Machine-learning estimates, not calculations

With surrogate r2SCAN+rVV10, we obtain for Fd-3m YRh2(110) on Cc Cu2SiSe3(010) (remark: this method failed a lab check: work of separation) a W<sub>sep</sub> of 2.64 J m⁻².
With surrogate r2SCAN+rVV10, we obtain for BaCO<sub>3</sub>(001)/NiCl<sub>2</sub>(0001) a W<sub>sep</sub> of 0.31 J m⁻².
Calculations on CrO<sub>2</sub>(101)/CuAu(101) with surrogate r2SCAN+rVV10 yield a W<sub>sep</sub> of 1.6 J m⁻².
Calculations on F-43m CdTe(110) on Pmn21 Ag3PS4(100) with surrogate r2SCAN+rVV10 yield a W<sub>sep</sub> of 0.54 J m⁻².
Calculations on Pm-3m Cu3Au(110) on Cmcm NaAlF4(010) with surrogate r2SCAN+rVV10 (remark: this method failed a lab check: work of separation) yield a W<sub>sep</sub> of 0.54 J m⁻².
Calculations on Pd<sub>3</sub>Te<sub>2</sub>(021)/Rb<sub>2</sub>Se(111) with surrogate r2SCAN+rVV10 (remark: this method failed a lab check: work of separation) yield a W<sub>sep</sub> of 0.57 J m⁻².
With surrogate r2SCAN+rVV10, we obtain for NbC(100)/Na(110) a W<sub>sep</sub> of 1.01 J m⁻².
Calculations on In(101) on Mo2B(101) (CuAl2 structure) with surrogate r2SCAN+rVV10 (remark: this method has passed no lab check, and failed one on pairs that react) yield a W<sub>sep</sub> of 2.69 J m⁻².
With surrogate r2SCAN+rVV10, we obtain for Nb(110)/Na<sub>2</sub>HgO<sub>2</sub>(001) (remark: this method failed a lab check: work of separation) a W<sub>sep</sub> of 4.03 J m⁻².
Calculations on V<sub>3</sub>Sb(110)/YbPd(110) with surrogate r2SCAN+rVV10 yield a W<sub>sep</sub> of 3.12 J m⁻².
With surrogate r2SCAN+rVV10, we obtain for Ir(111)/SnS(100) (remark: this method failed a lab check: work of separation) a W<sub>sep</sub> of 1.74 J m⁻².
With surrogate r2SCAN+rVV10, we obtain for an Au(111) coating on Sr-terminated SrZrO<sub>3</sub>(010) (remark: this method failed a lab check: a work of adhesion's change between two substrates) a W<sub>sep</sub> of 0.86 J m⁻².
Calculations on Cmcm YSi(001) on Cmcm ScGe(111) with surrogate r2SCAN+rVV10 yield a W<sub>sep</sub> of 1.64 J m⁻².
With surrogate r2SCAN+rVV10, we obtain for MoB(001)/Hf<sub>2</sub>Si(001) a W<sub>sep</sub> of 4.63 J m⁻².
Calculations on SrSn(001)/Ti<sub>3</sub>AlN(110) with surrogate r2SCAN+rVV10 yield a W<sub>sep</sub> of 1.91 J m⁻².
With surrogate r2SCAN+rVV10, we obtain for YbSi<sub>2</sub>(11-21)/cubic CdS(110) (remark: this method failed a lab check: work of separation) a W<sub>sep</sub> of 0.92 J m⁻².